# A fitted model's guesses for materials that may not exist

## ferric orthophosphate (#152), oxygen self-interstitial
ML-HSE06 results
remark: further charges may be stable
ε(0/-) − Ev: 3.04 eV

## nickel arsenide sulfide (#60)
ML-HSE06+D3 results
E_form: -0.40 eV atom⁻¹

## ScAl3O6 (C2/c), (10-1) surface, from the bulk band edges
ML-HSE06 results
ionisation energy: 8.10 eV

## Pb(001) on TiO2(101) (anatase structure)
ML-r2SCAN+rVV10 with HSE06 band edges results
Ec − EF at the interface: 0.18 eV

## P63/mmc Hf3Al3C5(0001) on P4/nmm CaHCl(001)
ML-r2SCAN+rVV10 with HSE06 band edges results
remark: this method failed a lab check
Ec − EF at the interface: 0.77 eV

## GaMg2LiS4 (#121)
ML-GW (G₀W₀@r2SCAN) results
predicted band gap Eg: 5.19 eV

## CdAg2GeO4 (#7), silver vacancy, in the growth that favours it most
ML-r2SCAN with HSE06 band edges results
remark: further charges may be stable
formation energy ΔEf with the Fermi level at the center of the bandgap: 1.12 eV

## NbRuSi (P-62m)
ML-r2SCAN results
K0: 247 GPa